formula & space group & case & method & ionization potential [eV] \\
\hline
Pt15Sc16VO56 (01-15) surface & R-3m, #166 & from the bulk band edges & ML-r2SCAN meta-GGA & 5.77 \\